According to ML-r2SCAN, monoclinic Mg5Mn5Ge6O24 in P2 (temperature: 300) has a mean lattice thermal conductivity with one isotope of each element at 300 K by the Boltzmann equation in r2SCAN of 7.5 W/(m K).
According to ML-r2SCAN, monoclinic barium beryllium uranium nitride BaBeUN3 in P2_1/m has an electronic permittivity by r2SCAN of 6.98.
According to ML-r2SCAN, orthorhombic K2CaTaO4F in Cmcm has a formation energy of -3.00 eV per atom.
According to ML-HSE06+SOC, the MgS/InAs heterojunction, (001) orientation, at the in-plane lattice constant of GaAs (remark: this method failed a lab check) has a hole barrier from the first layer into the second of -2.49 eV.
According to ML-r2SCAN with HSE06's shift, aluminum silicon boron phosphorus oxide glass (Si/(Al+Si+B+P) = 0.31, B/(Al+Si+B+P) = 0.1, P/(Al+Si+B+P) = 0.06) (remark: a learned potential made the glass; this method failed a lab check) has an estimated Tauc gap of 6.45 eV.
At the ML-r2SCAN+U+rVV10 level, the (001) face of triclinic copper chromium oxide CuCrO4 in P-1 shows a surface energy of 0.35 J/m².
According to ML-r2SCAN, monoclinic CrP4O11 in P2_1/c has a hole mass of 28.8 m_e.
At the ML-r2SCAN level, cubic Ti-Ru-Be-Sn compound TiRuBeSn in F-43m shows a bulk modulus of 169 GPa.